# Approximate values from a learned model for materials that may not exist (not first-principles results)

When CdNb3B4O12 (space group P1) is calculated with ML-r2SCAN+U, the 66 component of the elastic stiffness tensor in Voigt notation is 69.2 GPa.
When HfZrRe2SiNi (space group Cmce) is calculated with ML-DFT (r2SCAN), the 66 component of the elastic stiffness tensor in Voigt notation is 122.2 GPa.
We ran ML-DFT (r2SCAN) on SrNaAs3O9 (space group P-1) and found that its 66 component of the elastic stiffness tensor in Voigt notation is 30.3 GPa.
When AuCrZrP2 (space group I-4m2) is calculated with ML-DFT (r2SCAN), the 66 component of the elastic stiffness tensor in Voigt notation is 66.9 GPa.
We ran ML-DFT (r2SCAN) on Mg2SrGeSi (space group I4mm) and found that its 66 component of the elastic stiffness tensor in Voigt notation is 38.2 GPa.
When Ag3Zr3Rb2KS9 (space group Cmcm) is calculated with ML-r2SCAN+rVV10, the 66 component of the elastic stiffness tensor in Voigt notation is 19.7 GPa.
When PdCa2N2 (space group C2/c) is calculated with ML-DFT (r2SCAN), the 66 component of the elastic stiffness tensor in Voigt notation is 37.6 GPa.
When ZrMgLa2 (space group P4/mmm) is calculated with ML-DFT (r2SCAN), the 66 component of the elastic stiffness tensor in Voigt notation is 23.4 GPa.
We ran ML-r2SCAN+U+rVV10 on CaO2F4 (space group P-1) and found that its 66 component of the elastic stiffness tensor in Voigt notation is 15.2 GPa.
We ran ML-DFT (r2SCAN) on Sm4Cu5Ge2Pd (space group Cmcm) and found that its 66 component of the elastic stiffness tensor in Voigt notation is 40.3 GPa.
When CrB-type RhTh is calculated with ML-DFT (r2SCAN), the 66 component of the elastic stiffness tensor in Voigt notation is 18.6 GPa.
We ran ML-DFT (r2SCAN) on Ti3Co4Mn (space group Pmmm) and found that its 66 component of the elastic stiffness tensor in Voigt notation is 106.0 GPa.
We ran ML-DFT (r2SCAN) on Lu6TiO16P2 (space group C2) and found that its 66 component of the elastic stiffness tensor in Voigt notation is 54.8 GPa.
We ran ML-DFT (r2SCAN) on Sc2Pd3Pb2 (space group Pbam) and found that its 66 component of the elastic stiffness tensor in Voigt notation is 34.7 GPa.
We ran ML-DFT (r2SCAN) on AgScOTe (space group P4/nmm) and found that its 66 component of the elastic stiffness tensor in Voigt notation is 54.1 GPa.
When TiScSi (space group P4/nmm) is calculated with ML-DFT (r2SCAN), the 66 component of the elastic stiffness tensor in Voigt notation is 110.7 GPa.
We ran ML-DFT (r2SCAN) on CoGaGe (space group P42/mmc) and found that its 66 component of the elastic stiffness tensor in Voigt notation is 54.6 GPa.
When Sc2ZnSn (space group Pm) is calculated with ML-DFT (r2SCAN), the 66 component of the elastic stiffness tensor in Voigt notation is 64.7 GPa.
When Sr2SbGaS5 (space group Cmc21) is calculated with ML-r2SCAN+rVV10 and r2SCAN, the 66 component of the elastic stiffness tensor in Voigt notation is 30.2 GPa.
When Fe5Se6O18Cl2 (space group P1) is calculated with ML-r2SCAN+U+rVV10, the 66 component of the elastic stiffness tensor in Voigt notation is 26.3 GPa.
When YNiSn (space group Pnma) is calculated with ML-DFT (r2SCAN), the 66 component of the elastic stiffness tensor in Voigt notation is 45.2 GPa.
When GaMg2AgSe4 (space group Cm) is calculated with ML-r2SCAN+rVV10, the 66 component of the elastic stiffness tensor in Voigt notation is 12.3 GPa.
We ran ML-DFT (r2SCAN) on Os5Ba3O15 (space group Cm) and found that its 66 component of the elastic stiffness tensor in Voigt notation is 63.2 GPa.
We ran ML-r2SCAN+rVV10 and r2SCAN on Zn4MgTe4S (space group Imm2) and found that its 66 component of the elastic stiffness tensor in Voigt notation is 13.0 GPa.